Machine-learning estimates, not calculations

Pt(111) on a VN(110) substrate by ML-predicted r2SCAN+rVV10 (remark: this method has passed no lab check, and failed one on pairs that react) → interfacial work of separation 3.4 J/m²
GdGaO3(110) with an YPt2(111) overlayer by ML-predicted r2SCAN+rVV10 (remark: this method failed a lab check: work of separation) → interfacial work of separation 2.8 J/m²
InGa3N4(010) [wurtzite (11-20)] with a MgSiAs2(100) overlayer by ML-predicted r2SCAN+rVV10 → interfacial work of separation 1.9 J/m²
Mg3NF3(100) with a cubic CdSe(110) overlayer by ML-predicted r2SCAN+rVV10 → interfacial work of separation 0.5 J/m²
P-6m2 WN(10-10) on I-42d AgInSe2(110) by ML-predicted r2SCAN+rVV10 (remark: this method failed a lab check: work of separation) → interfacial work of separation 0.4 J/m²
AgScSe2(10-14) with a HfRu(110) overlayer by ML-predicted r2SCAN+rVV10 (remark: this method failed a lab check: work of separation) → interfacial work of separation 2.2 J/m²
I4/mmm Mn2Au(001) on P63/mmc Ti3Al(10-10) by ML-predicted r2SCAN+rVV10 → interfacial work of separation 3.7 J/m²
NbRh3(100) with a hexagonal NbN(10-12) overlayer by ML-predicted r2SCAN+rVV10 → interfacial work of separation 4.6 J/m²
Mg(0001) on GeO2(100) (rutile structure) by ML-predicted r2SCAN+rVV10 (remark: this method failed a lab check: a work of adhesion's change between two substrates) → interfacial work of separation 2.1 J/m²
Na(110) on a B-terminated MgB2(0001) substrate by ML-predicted r2SCAN+rVV10 (remark: this method has passed no lab check, and failed one on pairs that react) → interfacial work of separation 2.2 J/m²
AgGaSe2(110) with a TmAu(110) overlayer by ML-predicted r2SCAN+rVV10 (remark: this method failed a lab check: work of separation) → interfacial work of separation 1.7 J/m²
Fm-3m TiN(100) on P21/c NdSe2(100) by ML-predicted r2SCAN+rVV10 (remark: this method failed a lab check: work of separation) → interfacial work of separation 1 J/m²
Rh(110) with a TmIn3(110) overlayer by ML-predicted r2SCAN+rVV10 → interfacial work of separation 3.8 J/m²
SrSi6N8(010) with a CaGa2As2(10-14) overlayer by ML-predicted r2SCAN+rVV10 → interfacial work of separation 1.1 J/m²
Cu(100) with a Mo5Si3(110) overlayer by ML-predicted r2SCAN+rVV10 → interfacial work of separation 3.7 J/m²
TaON(11-1) with a MoP(10-10) overlayer by ML-predicted r2SCAN+rVV10 (remark: this method failed a lab check: work of separation) → interfacial work of separation 1.4 J/m²